# A fitted model's guesses for known or invented materials (not first-principles results)

| formula | space group | case | functional | remark | result |
|---|---|---|---|---|---|
| monoclinic Nb3Fe3Si2Ge4 | Pm | - | ML-DFT-r2SCAN | - | Fermi-surface rms average of vF 2.1 ×10⁵ m/s |
| Mg9Sc3Ta7O31 | I41/a | - | ML-DFT-r2SCAN | - | predicted volume deformation potential of the minimum direct band gap -1.6 eV |
| hexagonal LaAuIn | P6_3/mmc | - | ML-DFT-r2SCAN | - | hyperbolic bandwidth 0.00 eV |
| hexagonal NiSb (0001) on orthorhombic BaAu2P4 (001) | - | - | ML-r2SCAN+rVV10 with HSE06 band edges | this method failed a lab check | hole barrier height 0.3 eV |
| tetragonal Cu2AuSrN4 | I-42m | - | ML-DFT-r2SCAN | - | interband imaginary permittivity ε″ at 0.75 eV 16 |
| KAsF6 | R-3 | - | ML-r2SCAN + spin-orbit coupling | - | conduction-band spin splitting Δc 0 meV |
| monoclinic Y3ONSe2 | C2/m | antisite Se on the O sublattice (Se_O), in the growth that favours it most | ML-r2SCAN with HSE06 band edges | further charges may be stable | defect formation energy at the valence band maximum (q = +2) 1.3 eV |
| tetragonal NaCuO | I4/mmm | - | ML-r2SCAN shifted to the HSE06 gap + spin-orbit coupling | - | refractive index for 589 nm light polarised normal to the c axis 2.3 |